# A fitted model's guesses for materials that may not exist

ML-r²SCAN+rVV10 with HSE06 band edges gives the tetragonal Ag$_2$BaGeS$_4$(001)/cubic MgSe(100) interface a barrier height for holes going from the film to the substrate of 0.18 eV.